About these data: all values are estimated by a machine-learned model of the named method and are neither calculated nor measured. Some random noise has been added.

Method: surrogate r2SCAN+rVV10; property: relaxed separation work; structure: In(101) bonded to BaF2(111) (fluorite structure) with sulfur at 9.1 atoms per nm² in between (remark: this method failed a lab check: a work of adhesion's change between two substrates); value: 0.6 J/m^2.
For a system consisting of N on As's site next to interstitial Hf in zinc-blende AlAs (F-43m), the surrogate HSE06 pair binding energy (positive means attraction) for neutral pair from neutral constituents is 0.8 eV.
Applied to a single gallium atom replacing Ge at the interface between Mo3Ge and Ge(111) (remark: an idealized interface), surrogate r2SCAN gives the interface segregation energy (referenced to the dopant inside the semiconductor, negative if the best interface site attracts it) as about -0.2 eV.
The predicted relaxed work of adhesion for Ti(0001) bonded to AlF3(01-12) (rhombohedral trifluoride structure) with chlorine at 8.3 atoms per nm² in between (remark: this method failed a lab check: a work of adhesion's change between two substrates), using surrogate r2SCAN+rVV10, is 0.4 J/m^2.
Within the surrogate HSE06 approximation, the interstitial detachment energy (cost of moving the added interstitial far from the cluster, all species neutral) for a vacancy whose nearest neighbours include three P in diamond-cubic Ge (Fd3̄m, cubic) with interstitial molybdenum attached takes the value 3.3 eV.
The surrogate r2SCAN result for the energy of segregation (dopant at the optimal interface site minus dopant in the semiconductor) of interstitial platinum at the boundary between Si(111) and a film of ScSi (remark: an idealized interface) is -2.58 eV.
In this work, the binding energy E_b for neutral defects (> 0 is attractive) for a complex of Ga incorporated on the Ti sublattice and an interstitial Co atom in tetragonal SrTiO3 (I4/mcm, tetragonal) at the surrogate HSE06 level is about 3.2 eV.
For the segregation energy (energy change on moving the dopant from inside the semiconductor to its most stable interface site) for the V3Pd/Si(110) interface with magnesium occupying one Si site (remark: an idealized interface), the surrogate r2SCAN value is -3.0 eV.
If surrogate HSE06 is used for the Ge_Cu–S_O center in cuprite (cuprous oxide), the resulting complex binding energy (neutral defects, > 0 is attractive) is 0.1 eV.
Surrogate HSE06 | a Zr_i-Pt_Ge pair in zinc blende SiGe (long-range-ordered alloy) | binding energy (neutral pair from neutral constituents, positive if bound) | 1.7 eV
With surrogate HSE06, the binding energy of the complex for neutral pair from neutral constituents (positive = bound) for Si_Zr–Sb_Zr in monoclinic ZrO₂ (P2₁/c) is 1.1 eV.
According to surrogate HSE06, the association energy (positive = bound) for neutral defects for interstitial W next to interstitial Zr in α-Al2O3 (R-3c) equals about 1.7 eV.
Within surrogate r2SCAN, the segregation energy (minimum dopant energy over interface sites minus its energy within the semiconductor) for an extra ruthenium atom between lattice sites sitting between the NiSi film and the Ge(111) surface (remark: an idealized interface) comes to -2.4 eV.
System: a single boron interstitial at the junction of a-Hf0.6Mg0.4O1.6 and Si(001) (remark: an idealized interface; a learned potential made the glass); functional: surrogate r2SCAN; interfacial segregation energy (energy at the preferred interface site, taking the semiconductor interior as zero): -1.83 eV.
